Estimated by a model fitted to DFT

Formula, Case, Method, Result
4H-SiC, interstitial Cr beside Ru in place of one Si atom, ML-HSE06, "energy lowering upon pairing, Ru_Si(+1) + Cr_i(+1) → Ru_Si–Cr_i(+2) 0.64 eV"
polar orthorhombic HfO2, Be on Hf's site next to Li on Hf's site, ML-predicted HSE06, binding energy with the Fermi level at the host's own trapped hole's level 1.31 eV